Output of a DFT surrogate (not simulated directly):

Calculations on the junction between In0.1875Ga0.8125As0.6875Sb0.3125 and AlAsSb (43.75% Sb), (001) orientation, at the in-plane lattice constant of In0.125Al0.875Sb with ML-HSE06+SOC (remark: this method failed a lab check) yield a VBM of In0.1875Ga0.8125As0.6875Sb0.3125 relative to AlAs0.5625Sb0.4375 of 0.41 eV.